A fitted model's guesses for possibly hypothetical materials (not simulated directly)

Q: What does ML-r2SCAN give for Ti2MgAl [P4/mmm, #123]?
A: The universal anisotropy index is 1.70.

Task: estimate the ML-r2SCAN result for pyrochlore Er2Ru2O7.
Answer: vibrational free energy (200 K) 53.9 meV/atom

Q: What does ML-r2SCAN+SOC give for RbKZrSe2O [P-1, #2]?
A: The conduction spin splitting coefficient α is 0.0000 eV Å.

Q: What does ML-r2SCAN give for Nb2O5 [Cmcm, #63]?
A: The electron mass (along c) is 3.0 m_e.

Q: What does ML-r2SCAN+rVV10 shifted to the HSE06 gap give for Sr5SnBr12 [C2/m, #12]?
A: The onset of direct absorption at 10 per μm is 4.63 eV.

Q: What does ML-r2SCAN give for a neutral vacant Ca site (VCa) in BaCa7Rh16O32 [P-1, #2] (Ca-rich)?
A: The change of net moment is 1.17 μB.

Task: estimate the ML-r2SCAN result for La2In3Si [Pmm2, #25].
Answer: reflectance (550 nm) 46.7 %

Task: estimate the ML-r2SCAN+rVV10 result for Ba2Se3 [C2/m, #12].
Answer: distance to the next valence band 0.120 eV

Task: estimate the ML-r2SCAN+rVV10 result for InAlSeO2 [Cmc2_1, #36].
Answer: cohesive energy 4.92 eV/atom

Q: What does ML-r2SCAN give for TaCuZn2 [P4/mmm, #123]?
A: The transverse sound speed is 2.53 km/s.

Q: What does ML-r2SCAN shifted to the HSE06 gap give for La2F2TeS [P-3m1, #164]?
A: The birefringence at 589 nm is 0.091.

Q: What does ML-r2SCAN give for Zr5InSb2 [I4/mcm, #140]?
A: The states at Fermi level with spin-orbit coupling is 0.567 per eV per atom.

Q: What does ML-r2SCAN+rVV10 give for antimony(0001)/B-terminated ditungsten boride (001) (remark: this method failed a lab check)?
A: The contact angle is 0 degrees.

Task: estimate the ML-r2SCAN result for Sc2CoPd2O9 [I4, #79].
Answer: predicted least direct gap slope with log volume -0.02 eV

Q: What does ML-r2SCAN give for Ba2MgCu2Zn [Ibam, #72]?
A: The resistivity times mean free path along worst axis is 41.1 ×10⁻¹⁶ Ω m².

Q: What does ML-r2SCAN+rVV10 with HSE06 band edges give for Sn incorporated on the As sublattice (SnAs) in Ba7RaZn14Cd2As16 [R-3, #148] (in the growth that favours it most) (remark: further charges may be stable)?
A: The formation energy with Fermi level at valence band top (charge +1) is 1.18 eV.

Task: estimate the ML-r2SCAN result for a neutral vacant Rh site (VRh) in AgRh2Te4 [Fd-3m, #227] (Rh-rich).
Answer: change of net moment 0.00 μB

Q: What does ML-r2SCAN give for Sc3SiCo8 [R3m, #160]?
A: The spin polarisation of current is 40 %.

Task: estimate the ML-r2SCAN+SOC result for Rb2SbCl3F2 [P-1].
Answer: valence spin splitting coefficient α 0.0000 eV Å

Task: estimate the ML-r2SCAN+rVV10 and r2SCAN result for K2SbAsS4 [Pc, #7].
Answer: largest clamped film e31f 0.251 C/m²

Task: estimate the ML-r2SCAN result for SrMgAuGa [Cmc2_1, #36].
Answer: mean interband ε2 from 800 to 2500 nm 33.9

Task: estimate the ML-r2SCAN result for Sr8IrCu2 [C2/m].
Answer: cohesive energy 2.71 eV/atom

Q: What does ML-r2SCAN+rVV10 give for scandium diboride (0001) on a tin dioxide (100) substrate?
A: The shortest distance across is 1.89 Å.

Q: What does ML-r2SCAN give for Sr3MgAg3 [C2/m, #12]?
A: The daylight through a 10 nm film is 45.8 %.

Q: What does ML-r2SCAN give for HgZrTeO6 [P-31c, #163]?
A: The electron mass (in the ab plane) is 0.34 m_e.

Q: What does ML-r2SCAN give for Sc2Co3Ir [P63/mmc]?
A: The spin polarisation at Fermi level is -37 %.

Q: What does ML-r2SCAN give for LaSn11Si [C2/m, #12]?
A: The reflectance (450 nm) is 74.3 %.

Task: estimate the ML-r2SCAN+U and HSE06 result for Mn2TiSnO6 [R3, #146].
Answer: largest shear d 10.8 pC/N

Q: What does ML-HSE06 give for CsVF6 [R-3m, #166]?
A: The refractive index is 1.474.

Task: estimate the ML-r2SCAN result for TiCo4Si2 [P4_2/mnm, #136].
Answer: largest atomic moment 1.56 μB

Q: What does ML-r2SCAN shifted to the HSE06 gap give for CsAg4NbO5 [P-1]?
A: The Abbe number is 12.0.

Task: estimate the ML-r2SCAN result for HfSr(PO4)2 [C2/m, #12].
Answer: universal anisotropy index 1.19